Estimates for ideal, clean interfaces

Calculations on hexagonal Cr₂AlC(101̄0)/WC-type MoP(0001) with ML-estimated r2SCAN+rVV10 yield an ideal work of separation of 3.2 J/m2.
Calculations on hexagonal TaB₂(101̄1)/orthorhombic SrCaSi(100) with ML-estimated r2SCAN+rVV10 (remark: this method failed a lab check: work of separation) yield an ideal work of separation of 1.3 J/m2.
With ML-estimated r2SCAN+rVV10, we obtain for fcc Rh(111)/rhombohedral GeSb₂Te₄(0001) (remark: this method failed a lab check: work of separation) an ideal work of separation of 1.9 J/m2.
With ML-estimated r2SCAN+rVV10, we obtain for tetragonal NbPd₃(001)/D03 Fe₃Al(100) an ideal work of separation of 5.3 J/m2.
Calculations on I4/mcm Ni2B(101) on I4/mcm Nb5Si3(100) with ML-estimated r2SCAN+rVV10 yield an ideal work of separation of 4.5 J/m2.
Calculations on P63/mcm Hf5Al3N(10-10) on I4/mcm W5Si3(110) with ML-estimated r2SCAN+rVV10 yield an ideal work of separation of 3.8 J/m2.
Calculations on Zr-ended SrZrO₃(101) with an Al(111) overlayer with ML-estimated r2SCAN+rVV10 (remark: this method failed a lab check: a work of adhesion's change between two substrates) yield an ideal work of separation of 1.2 J/m2.
Calculations on trigonal MgCl₂(0001)/cubic MgS(100) with ML-estimated r2SCAN+rVV10 yield an ideal work of separation of 0.2 J/m2.